Estimates for ideal, clean interfaces

Within surrogate r2SCAN+rVV10, Pd₄S(100) [P4̄2₁c] on top of Au(111) [Fm3̄m] is found to have a work of separation (WoS) of 2.9 J/m2.

Within surrogate r2SCAN+rVV10, CuBr(111)A [F4̄3m] on top of CaMg₂Bi₂(0001) [P3̄m1] is found to have a work of separation (WoS) of 0.8 J/m2.

Nb₂AlC(0001) [P6₃/mmc] on top of PdCu₃(100) [Pm3̄m] was studied in surrogate r2SCAN+rVV10, where its work of separation (WoS) equals 4.7 J/m2.

Within surrogate r2SCAN+rVV10, Zr₃AlN(021) [Cmcm] on top of PdAs₂(100) [Pa3̄] is found to have a work of separation (WoS) of 3.3 J/m2.

Nb₃B₄(001) [Immm] on top of Pd₂Si(112̄1) [P6̄2m] was studied in surrogate r2SCAN+rVV10, where its work of separation (WoS) equals 3.7 J/m2.

Ba₂PCl(101̄4) [R3̄m] on top of BaSe(100) [Fm3̄m] was studied in surrogate r2SCAN+rVV10, where its work of separation (WoS) equals 0.9 J/m2.

Within surrogate r2SCAN+rVV10, MnPt(001) [P4/mmm] on top of Ca₃WO₆(001) [P2₁/c] (remark: this method failed a lab check: work of separation) is found to have a work of separation (WoS) of 1.9 J/m2.

TaMoN(001) [P4/nmm] on top of IrGe₄(101̄1) [P3₁21] was studied in surrogate r2SCAN+rVV10, where its work of separation (WoS) equals 1.7 J/m2.

Within surrogate r2SCAN+rVV10, NbIr(100) [P4/mmm] on top of TiSe₂(0001) [P3̄m1] is found to have a work of separation (WoS) of 2.3 J/m2.

PtS(101) [P4₂/mmc] on top of Y₂Ti₂O₇(100) [Fd3̄m] was studied in surrogate r2SCAN+rVV10, where its work of separation (WoS) equals 1.3 J/m2.

Within surrogate r2SCAN+rVV10, ZrS(001) [P4/nmm] on top of BaTiO₃(100) [P4mm] (remark: this method failed a lab check: work of separation) is found to have a work of separation (WoS) of 0.9 J/m2.

Ti₃Al(101̄0) [P6₃/mmc] on top of Ni(111) [Fm3̄m] was studied in surrogate r2SCAN+rVV10, where its work of separation (WoS) equals 4.7 J/m2.

I4/mmm In(101) on P63/mcm Sc5Si3(0001) was studied in surrogate r2SCAN+rVV10, where its work of separation (WoS) equals 2.1 J/m2.

Cu(110) [Fm3̄m] on top of SrF₂(111) [Fm3̄m] was studied in surrogate r2SCAN+rVV10 (remark: this method failed a lab check: work of separation), where its work of separation (WoS) equals 0.7 J/m2.

NaF(100) [Fm3̄m] on top of Na₂Se(110) [Fm3̄m] was studied in surrogate r2SCAN+rVV10, where its work of separation (WoS) equals 0.4 J/m2.

Within surrogate r2SCAN+rVV10, DyH₂(111) [Fm3̄m] on top of ZrGe₂(010) [Cmcm] is found to have a work of separation (WoS) of 2.3 J/m2.

Within surrogate r2SCAN+rVV10, Nb₃Au(111) [Pm3̄n] on top of Bi₂Ru₂O₇(111) [Fd3̄m] is found to have a work of separation (WoS) of 4.8 J/m2.

HoMg(110) [Pm3̄m] on top of LuRh₂(110) [Fd3̄m] was studied in surrogate r2SCAN+rVV10, where its work of separation (WoS) equals 3.5 J/m2.

Within surrogate r2SCAN+rVV10, V₃Sn(100) [Pm3̄n] on top of NiAl(111) [Pm3̄m] is found to have a work of separation (WoS) of 3.9 J/m2.

LuRh₂(100) [Fd3̄m] on top of Ir₂Si(010) [Pnma] was studied in surrogate r2SCAN+rVV10, where its work of separation (WoS) equals 4.1 J/m2.

a CuAu(101)/antifluorite-structured Li₂O(111) stack was studied in surrogate r2SCAN+rVV10 (remark: this method failed a lab check: a work of adhesion's change between two substrates), where its interfacial cleavage energy equals 0.7 J/m2.

Within surrogate r2SCAN+rVV10, RuS₂(100) [Pa3̄] on top of BaZrN₂(001) [P4/nmm] is found to have a work of separation (WoS) of 1 J/m2.

Within surrogate r2SCAN+rVV10, HfZrO₄(001) [P1̄] [baddeleyite (001)] on top of SrCO₃(101) [Pnma] is found to have a work of separation (WoS) of 1 J/m2.

Within surrogate r2SCAN+rVV10, Nb₃Se₄(101̄0) [P6₃/m] on top of WSi₂(001) [I4/mmm] is found to have a work of separation (WoS) of 2 J/m2.